Estimated by a model fitted to DFT

Q: What does estimated DFT-HSE06 give for F at an interstitial site complexed with a Cu substitutional on Hf (F_{i}–Cu_{Hf}) in monoclinic hafnium(IV) oxide (remark: shallow levels aren't counted)?
A: The transition level (-3/-4) below E_c is 2.22 eV.